# ML estimates for real and hypothetical materials (not calculations)

ML-r2SCAN with HSE06 band edges predicts that AlGaSb2 (001) covered by IrGa (remark: this method failed a lab check) has a p-type SBH of 0.36 eV. ML-r2SCAN with HSE06 band edges predicts that α-Ga2O3 (11-20) covered by PtGe (remark: this method failed a lab check) has a p-type SBH of 3.62 eV. ML-r2SCAN with HSE06 band edges gives NbRh3 on AlN(10-10) (remark: this method failed a lab check) a p-type SBH of 2.70 eV. ML-r2SCAN with HSE06 band edges predicts that Ga2AsP (001) covered by VNi2 (remark: this method failed a lab check) has a p-type SBH of 0.75 eV. ML-r2SCAN with HSE06 band edges gives MoB on CdSe(0001) (remark: this method failed a lab check) a p-type SBH of 1.70 eV. ML-r2SCAN with HSE06 band edges gives ZnO (000-1) covered by Ca5Sb3 (remark: this method failed a lab check) a p-type SBH of 2.45 eV. ML-r2SCAN with HSE06 band edges predicts that ScRu on Si(001) (remark: this method failed a lab check) has a p-type SBH of 0.86 eV. ML-r2SCAN with HSE06 band edges gives Ni2Ga3 on Si(111) (remark: this method failed a lab check) a p-type SBH of 0.55 eV. ML-r2SCAN with HSE06 band edges predicts that Hf2Cu on Si(001), with segregated Mo (remark: this method failed a lab check) has a p-type SBH of 0.83 eV. ML-r2SCAN with HSE06 band edges gives TiCr2 on β-Ga2O3(001) (remark: this method failed a lab check) a p-type SBH of 4.21 eV. ML-r2SCAN with HSE06 band edges gives Si (111) covered by HfC (remark: this method failed a lab check) a p-type SBH of 0.71 eV. ML-r2SCAN with HSE06 band edges predicts that V3Ge on Ga2AsSb(110) (remark: this method failed a lab check) has a p-type SBH of 0.30 eV. ML-r2SCAN with HSE06 band edges gives InAs (001) covered by RhBi (remark: this method failed a lab check) a p-type SBH of 0.60 eV. ML-r2SCAN with HSE06 band edges predicts that ZrRu on InAlAs2(001) (remark: this method failed a lab check) has a p-type SBH of 0.92 eV. ML-r2SCAN with HSE06 band edges predicts that RhSi on 3C-SiC(110) (remark: this method failed a lab check) has a p-type SBH of 1.52 eV. ML-r2SCAN with HSE06 band edges predicts that ZrGa2 on ZnTe(001) (remark: this method failed a lab check) has a p-type SBH of 0.80 eV. ML-r2SCAN with HSE06 band edges predicts that Ru2Si on GaN(000-1) (remark: this method failed a lab check) has a p-type SBH of 2.37 eV. ML-r2SCAN with HSE06 band edges predicts that diamond (110) covered by PtSn (remark: this method failed a lab check) has a p-type SBH of 1.15 eV. ML-r2SCAN with HSE06 band edges gives AlGaN2 (10-10) covered by SrGe (remark: this method failed a lab check) a p-type SBH of 2.59 eV. ML-r2SCAN with HSE06 band edges predicts that ErGa2 on F-terminated diamond(110) (remark: this method failed a lab check; 4f levels left out) has a p-type SBH of 4.61 eV. ML-r2SCAN with HSE06 band edges gives O-terminated diamond (111) covered by PtTe2 (remark: this method failed a lab check) a p-type SBH of 1.56 eV. ML-r2SCAN with HSE06 band edges gives Ga2AsP (110) covered by ZrNi3 (remark: this method failed a lab check) a p-type SBH of 0.86 eV. ML-r2SCAN with HSE06 band edges gives Si (110) covered by MoB, with Ba segregated at the interface (remark: this method failed a lab check) a p-type SBH of 0.76 eV. ML-r2SCAN with HSE06 band edges predicts that 3C-SiC (001) covered by NbCo2Ga (remark: this method failed a lab check) has a p-type SBH of 1.77 eV. ML-r2SCAN with HSE06 band edges predicts that IrGa on ZnO(000-1) (remark: this method failed a lab check) has a p-type SBH of 2.46 eV. ML-r2SCAN with HSE06 band edges gives TiCr2 on SiGe(001) (remark: this method failed a lab check) a p-type SBH of 0.45 eV. ML-r2SCAN with HSE06 band edges predicts that ScSb on c-BN(110) (remark: this method failed a lab check) has a p-type SBH of 3.08 eV. ML-r2SCAN with HSE06 band edges predicts that diamond (001) covered by Er3Si5 (remark: this method failed a lab check; 4f levels left out) has a p-type SBH of 1.10 eV. ML-r2SCAN with HSE06 band edges gives Si (111) covered by Lu, with As segregated at the interface (remark: this method failed a lab check) a p-type SBH of 0.89 eV. ML-r2SCAN with HSE06 band edges gives Si (111) covered by HfW2 (remark: this method failed a lab check) a p-type SBH of 0.76 eV. ML-r2SCAN with HSE06 band edges gives InGaAs2 (001) covered by La2Ni3 (remark: this method failed a lab check) a p-type SBH of 0.90 eV. ML-r2SCAN with HSE06 band edges predicts that Zr3Au on diamond(110) (remark: this method failed a lab check) has a p-type SBH of 1.02 eV.